tetragonal Al5AgMg4 (P4/mmm) by ML-DFT (r2SCAN) => estimated band-gap energy 0.00 eV